Output of a DFT surrogate for materials that may not exist

## amorphous Al49Zr42Fe9 oxynitride with 60% N
ML-r2SCAN+rVV10 results
remark: a learned potential made the glass
formation energy: -2.1 eV/atom

## RbNdSe2 (0001) contacted by δ-NbN (100)
ML-r2SCAN+rVV10 with HSE06 band edges results
remark: this method failed a lab check; 4f levels left out
electron barrier: 2.3 eV

## Ba3SiN3 [Cmce], Ba and Si on each other's sites, charge: 0
ML-r2SCAN meta-GGA results
energy to exchange two nearby atoms: 5.0 eV

## La2AgSnS4 [P2/m, no. 10]
ML-r2SCAN+rVV10 results
energy of formation: -1.5 eV/atom

## In3Se4N [P3m1, no. 156]
ML-r2SCAN+rVV10 results
predicted band gap: 0.2 eV

## NdRhO3 (100)/ZnTe (110)
ML-r2SCAN+rVV10 with HSE06 band edges results
remark: 4f levels left out
valence offset (film less substrate): -0.7 eV

## melt-quenched amorphous Al0.77Ba0.23O1.08N0.21
ML-r2SCAN with HSE06's shift results
remark: a learned potential made the glass; this method failed a lab check
predicted Tauc gap: 4.6 eV

## amorphous Mo73Ca15Si12 oxide
ML-r2SCAN+rVV10 results
remark: a learned potential made the glass
formation energy: -2.5 eV/atom

## GaIn3O6 [R-3, no. 148]
ML-r2SCAN+rVV10 results
predicted band gap: 2.0 eV

## β-In0.5Ga1.5O3–β-Al0.25In0.5Ga1.25O3 heterointerface (substrate: β-Al0.5Ga1.5O3(−201))
an ML model of a dielectric-dependent hybrid + spin-orbit coupling results
remark: this method failed a lab check
electron barrier from the first layer into the second: 0.1 eV

## CuFe2Ge2 [Pmma, no. 51], (001) slab
ML-r2SCAN meta-GGA results
work function: 4.7 eV

## Bi2O2Se (101)/BaHfN2 (001), fit 2
ML-r2SCAN+rVV10 with HSE06 band edges results
valence offset (film less substrate): -0.6 eV

## PtSi on a 3C-SiC (001) substrate
ML-r2SCAN with HSE06 band edges results
remark: this method failed a lab check
electron barrier: 0.6 eV

## BiTaO4 (bismuth tantalate) [C2/c, no. 15], Ti_Ta center
an ML model of the study of a defect (r2SCAN, against HSE06's band edges) results
remark: further charges may be stable
defect's formation energy in mid-gap, under the growth that favours it: 0.0 eV

## Co2Al7Ge2O6 [Imm2, no. 44], interstitial O diffusion, path: the easiest
ML-r2SCAN+U on a learned potential's paths results
migration barrier: 1.3 eV

## Y2LiTe3 [P321, no. 150]
ML-r2SCAN meta-GGA results
predicted band gap: 0.0 eV

## La2Ca5O8 [Immm, no. 71], Zn_Ca center
ML-r2SCAN meta-GGA results
remark: further charges may be stable
transition level above valence band (0/-1): 4.2 eV

## Pnna BiTaO4(010) on F-43m BeTe(110)
ML-r2SCAN+rVV10 results
remark: this method failed a lab check
work of separation: 0.2 J/m²

## SrGd2O4 (001)/CsS (010)
ML-r2SCAN+rVV10 with HSE06 band edges results
remark: 4f levels left out
valence offset (film less substrate): -1.5 eV

## FeV3AlBO12 [Pmn21, no. 31], neutral v_V center, under vanadium-rich conditions
ML-r2SCAN+U results
defect formation energy: 11.7 eV

## SmTaN2 [Pnma], neutral N vacancy, N-rich
ML-r2SCAN meta-GGA results
defect formation energy: 3.4 eV

## Sn2TlKBr6 [Pm-3m, no. 221]
ML-r2SCAN+rVV10 results
remark: without LO-TO splitting
top optical phonon: 143 cm-1

## Cr (110)–Ga-terminated 211 MAX-structured Ti2GaC (0001) interface
ML-r2SCAN+rVV10 results
remark: this method failed a lab check
work of separation: 3.6 J/m²

## NaC3H2O3N3·H2O [P-1, no. 2], (01-1) slab, from the bulk band edges
ML-r2SCAN+rVV10 results
ionization energy: 7.0 eV